{"formula": "trigonal Pb₂NiCd₂MnCl₁₂", "sg": "P3̄1c", "xc": "ML-r2SCAN+rVV10", "remark": "without LO-TO splitting", "highest Γ-point phonon frequency [cm⁻¹]": 278}
{"formula": "La13Hf3Al6Cr3O39", "sg": "P-1", "xc": "ML-r2SCAN", "remark": "without LO-TO splitting", "highest Γ-point phonon frequency [cm⁻¹]": 772}
{"formula": "tetragonal VTaCu₆Se₈", "sg": "P4̄m2", "xc": "ML-r2SCAN", "remark": "without LO-TO splitting", "highest Γ-point phonon frequency [cm⁻¹]": 343}
{"formula": "orthorhombic Al₂Ga₃Hf₃", "sg": "Cmcm", "xc": "ML-r2SCAN", "remark": "without LO-TO splitting", "highest Γ-point phonon frequency [cm⁻¹]": 350}